Estimates for ideal, clean interfaces

According to surrogate r2SCAN+rVV10, Bi₂GeO₅(100) [Cmc2₁]/RbBr(100) [Fm3̄m] has a work of separation of 0.43 J/m². At the surrogate r2SCAN+rVV10 level, Gd₂BiO₂(001) [I4/mmm]/ZrRu(111) [Pm3̄m] shows a work of separation of 3.32 J/m². According to surrogate r2SCAN+rVV10, Pm-3m ErMg(100) on P42/mnm CrO2(110) has a work of separation of 4.76 J/m². At the surrogate r2SCAN+rVV10 level, I4/mcm Mo5Ge3(110) on Fm-3m Au(111) shows a work of separation of 2.97 J/m². According to surrogate r2SCAN+rVV10, Fm-3m Co2FeAl(100) on Fm-3m PbF2(110) (remark: this method failed a lab check: work of separation) has a work of separation of 1.26 J/m². At the surrogate r2SCAN+rVV10 level, Cd(0001) [P6₃/mmc]/RbPrSe₂(101̄1) [R3̄m] (remark: this method failed a lab check: work of separation) shows a work of separation of 0.34 J/m². At the surrogate r2SCAN+rVV10 level, LaRh₂(110) [Fd3̄m]/ZrW₂(110) [Fd3̄m] shows a work of separation of 5.04 J/m². At the surrogate r2SCAN+rVV10 level, Fe₂B(211) [I4/mcm]/ZrGe₂(010) [Cmcm] shows a work of separation of 3.24 J/m². According to surrogate r2SCAN+rVV10, YB₄(100) [P4/mbm]/YSF(0001) [P6₃/mmc] (remark: this method failed a lab check: work of separation) has a work of separation of 1.47 J/m². According to surrogate r2SCAN+rVV10, Nb₂C(201) [Pnma]/Ni₃Se₂(101̄1) [R32] has a work of separation of 2.81 J/m². At the surrogate r2SCAN+rVV10 level, VB(010) [Cmcm]/BaMg₂P₂(101̄1) [P3̄m1] (remark: this method failed a lab check: work of separation) shows a work of separation of 1.58 J/m². According to surrogate r2SCAN+rVV10, MoC(112̄0) [P6̄m2]/PbTiO₃(100) [P4mm] (remark: this method failed a lab check: work of separation) has a work of separation of 2.18 J/m².